Estimates from a network trained on simulations for materials that may not exist (not calculations)

At the ML-DFT-HSE06 level, FeGaLa3Se7 (No. 173) shows an ε_∞ of 7.1. According to ML-r2SCAN+rVV10, glassy tin indium aluminum oxide (In/(Sn+In+Al) = 0.14, Al/(Sn+In+Al) = 0.04) (remark: a learned potential made the glass) has an elastic modulus (E) of 128 GPa. At the ML-DFT-r2SCAN level, P2ScZr (No. 166) shows a Drude plasma energy ħΩ_p of 5.2 eV. At the ML-r2SCAN+rVV10 level, Nb2NiO6 (210) (No. 136) shows an ionization energy of 7.1 eV. According to ML-DFT-r2SCAN, AsLaNi2Sb (No. 129) has a bulk modulus B of 113 GPa. At the ML-DD-RSH-CAM level, Se-site N in CuRhSe2 (No. 166) (remark: further charges may be stable) shows an acceptor ionization energy (0/-1) of 0.4 eV. According to ML-DFT-r2SCAN, AsHfLa (30-32) (No. 189) has an electron work function of 3.0 eV. At the ML-DFT-HSE06 level, Al2BaS5Zn (100) (No. 33) (from the bulk band edges) shows an ionization energy of 6.4 eV.